At the ML-PBEsol+U level, BaCoO3 (P63/mmc) shows a highest polar LO phonon frequency of 659 cm-1.
According to ML-r2SCAN and HSE06, triclinic Be3Cu4GeO8 (#2) has a highest polar LO phonon frequency of 970 cm-1.
According to ML-r2SCAN+rVV10 and r2SCAN, orthorhombic ordered Ba0.125Sr0.75Ca0.125Se0.5S0.5 (#64) has a highest polar LO phonon frequency of 279 cm-1.
At the ML-r2SCAN+U and HSE06 level, Sr2ScVO6 (R3) shows a highest polar LO phonon frequency of 785 cm-1.
According to ML-r2SCAN and HSE06, rhombohedral Ba31YO31N (#160) has a highest polar LO phonon frequency of 458 cm-1.
According to ML-r²SCAN, stannite Ag2ZnSiS4 has a highest polar LO phonon frequency of 531 cm-1.
At the ML-r²SCAN level, tetragonal AgLiCdSiSe4 (#82) shows a highest polar LO phonon frequency of 438 cm-1.
At the ML-r²SCAN level, Hg2Sb2O7 pyrochlore shows a highest polar LO phonon frequency of 733 cm-1.
At the ML-r2SCAN and r2SCAN+rVV10 level, Rb2K2HgP2 (R-3m) shows a highest polar LO phonon frequency of 356 cm-1.
According to ML-r²SCAN, orthorhombic K3NiH5 (#36) has a highest polar LO phonon frequency of 1750 cm-1.
At the ML-r2SCAN+U and HSE06 level, Zn2CrO(PO4)2 (I4cm) shows a highest polar LO phonon frequency of 1287 cm-1.
According to ML-r²SCAN, trigonal Ti2N2O (#164) has a highest polar LO phonon frequency of 815 cm-1.
According to ML-r²SCAN, monoclinic NaZnAsO4 (#14) has a highest polar LO phonon frequency of 919 cm-1.
According to ML-r2SCAN and HSE06, monoclinic NaCeAgS3 (#11) has a highest polar LO phonon frequency of 316 cm-1.
At the ML-r²SCAN level, cubic ZrV2O7 (#205) shows a highest polar LO phonon frequency of 1017 cm-1.
According to ML-r2SCAN+rVV10 and r2SCAN, orthorhombic ordered Mg0.5Cd0.5Te0.5Se0.25S0.25 (#42) has a highest polar LO phonon frequency of 338 cm-1.
At the ML-r2SCAN+rVV10 and r2SCAN level, tetragonal MgBaCd2Se4 (#121) shows a highest polar LO phonon frequency of 319 cm-1.
According to ML-r2SCAN and r2SCAN+rVV10, triclinic CrSi2I4N6 (#1) has a highest polar LO phonon frequency of 1255 cm-1.
According to ML-r2SCAN and r2SCAN+rVV10, monoclinic Na2GeSe3 (#12) has a highest polar LO phonon frequency of 322 cm-1.
At the ML-r²SCAN level, trigonal SrAl2Si2O8 (#165) shows a highest polar LO phonon frequency of 1162 cm-1.
At the ML-r2SCAN and r2SCAN+rVV10 level, monoclinic Cs3BAs2 (#15) shows a highest polar LO phonon frequency of 989 cm-1.
According to ML-r2SCAN and r2SCAN+rVV10, orthorhombic ZnSe2O5 (#60) has a highest polar LO phonon frequency of 904 cm-1.
At the ML-r²SCAN level, monoclinic AuSO2Cl (#11) shows a highest polar LO phonon frequency of 1092 cm-1.
At the ML-r²SCAN level, Ca3Fe4O9 (R3) shows a highest polar LO phonon frequency of 708 cm-1.
At the ML-r2SCAN+U and HSE06 level, tetragonal TiGe2O6 (#136) shows a highest polar LO phonon frequency of 832 cm-1.
At the ML-r²SCAN level, monoclinic RhNb3O10 (#6) shows a highest polar LO phonon frequency of 992 cm-1.
According to ML-r2SCAN+U and HSE06, triclinic Zr15CuO32 (#1) has a highest polar LO phonon frequency of 792 cm-1.
According to ML-r2SCAN+U and HSE06, triclinic Hf15VO32 (#1) has a highest polar LO phonon frequency of 817 cm-1.
According to ML-r2SCAN+rVV10 and r2SCAN, rhombohedral TlTbS2 (#166) has a highest polar LO phonon frequency of 292 cm-1.
At the ML-r²SCAN level, triclinic Y7Ga2C6I3O27 (#1) shows a highest polar LO phonon frequency of 1589 cm-1.
At the ML-r2SCAN+U and HSE06 level, Ge6FeO8 (Fm-3m) shows a highest polar LO phonon frequency of 669 cm-1.
At the ML-r2SCAN and r2SCAN+rVV10 level, Tl2PtS3 (P21/m) shows a highest polar LO phonon frequency of 360 cm-1.